Values estimated by a neural network for known or invented materials (not simulated directly)

Task: estimate the ML-r2SCAN result for the (01-12) surface of Al3In2 (space group R-3m).
Answer: surface energy 0.58 J/m2

Task: estimate the ML-r2SCAN+rVV10 result for a (01-18)-oriented surface of Ca7Hg4Sb4Te5 (space group P-3m1).
Answer: surface energy 0.58 J/m2